MnNa3Cl5 (I4/mcm) by ML-r2SCAN+U+rVV10 → maximum phonon wavenumber 335 cm⁻¹